Estimates for ideal, clean interfaces

Fm-3m NaCl(100) on Fm-3m Rb2Se(110) by ML-estimated r2SCAN+rVV10 -> work of separation 0.28 J/m²
Pm-3n Mo3Ge(100) on P-3m1 MgBe2N2(0001) by ML-estimated r2SCAN+rVV10 (remark: this method failed a lab check: work of separation) -> work of separation 1.38 J/m²
Pnnm CuSe2(010) on P6/mmm BaAg5(11-21) by ML-estimated r2SCAN+rVV10 -> work of separation 1.57 J/m²
hexagonal Re(10-10)/β-Co(100) interface by ML-estimated r2SCAN+rVV10 -> work of separation 4.58 J/m²
P21/m Pt6Si5(001) on Fm-3m SrO(100) by ML-estimated r2SCAN+rVV10 (remark: this method failed a lab check: work of separation) -> work of separation 1.49 J/m²
orthorhombic TiGe₂(111)/orthorhombic HfSi(001) interface by ML-estimated r2SCAN+rVV10 -> work of separation 2.35 J/m²
rhombohedral CdCl₂(0001)/orthorhombic La₃TaO₇(110) interface by ML-estimated r2SCAN+rVV10 -> work of separation 0.53 J/m²
tetragonal MoSi₂(101)/cubic RhSi(111) interface by ML-estimated r2SCAN+rVV10 -> work of separation 3.88 J/m²